Machine-learning estimates, not calculations

* W(110) on HfSi(210) (FeB structure): ML-r2SCAN+rVV10 (remark: this method has passed no lab check, and failed one on pairs that react) work of separation (WoS) 4.26 J m⁻²
* Pnma Pt3Ge2(100) on Fm-3m KI(110): ML-r2SCAN+rVV10 (remark: this method failed a lab check: work of separation) work of interfacial separation 0.7 J m⁻²
* rock-salt NaH (100)/tetragonal Ba₂OTe (001) stack: ML-r2SCAN+rVV10 work of interfacial separation 0.26 J m⁻²
* C15 HfMo₂ (111)/hexagonal BaAgP (0001) stack: ML-r2SCAN+rVV10 (remark: this method failed a lab check: work of separation) work of interfacial separation 1.71 J m⁻²
* Pd (001)/Ta-terminated ε-Fe2N-type Ta₂N (101̄1) interface: ML-r2SCAN+rVV10 (remark: this method has passed no lab check, and failed one on pairs that react) work of separation (WoS) 5.33 J m⁻²
* Co (0001)/tugarinovite-type MoO₂ (100) interface: ML-r2SCAN+rVV10 (remark: this method has passed no lab check, and failed one on pairs that react) work of separation (WoS) 2.09 J m⁻²
* tetragonal InGaP₂ (100) [zincblende (110)]/trigonal Si₃N₄ (101̄0) stack: ML-r2SCAN+rVV10 work of interfacial separation 1.75 J m⁻²
* rhombohedral Pt₂Te₃ (0001)/orthorhombic YGe₃ (001) stack: ML-r2SCAN+rVV10 work of interfacial separation 0.85 J m⁻²
* orthorhombic YGe (001)/hexagonal ScB₂ (101̄1) stack: ML-r2SCAN+rVV10 work of interfacial separation 1.97 J m⁻²
* Mg (0001)/TiSi₂ (010) (C49 type) interface: ML-r2SCAN+rVV10 (remark: this method has passed no lab check, and failed one on pairs that react) work of separation (WoS) 1.82 J m⁻²
* hexagonal Hf (0001)/hexagonal Tb (0001) stack: ML-r2SCAN+rVV10 work of interfacial separation 2.85 J m⁻²
* B2 VTc (110)/tetragonal CrO₂ (101) stack: ML-r2SCAN+rVV10 work of interfacial separation 3.93 J m⁻²
* cubic HfRu (110)/orthorhombic RuSb₂ (010) stack: ML-r2SCAN+rVV10 (remark: this method failed a lab check: work of separation) work of interfacial separation 2.49 J m⁻²
* orthorhombic Nb₂B₃ (010)/tetragonal CuAu (001) stack: ML-r2SCAN+rVV10 work of interfacial separation 4.02 J m⁻²
* trigonal BaZnO₂ (011̄2)/orthorhombic Zn₂SnO₄ (001) [spinel (100)] stack: ML-r2SCAN+rVV10 work of interfacial separation 1.89 J m⁻²
* monoclinic TaSb₂ (101̄)/wurtz-stannite Cu₂CdSiS₄ (010) stack: ML-r2SCAN+rVV10 (remark: this method failed a lab check: work of separation) work of interfacial separation 0.4 J m⁻²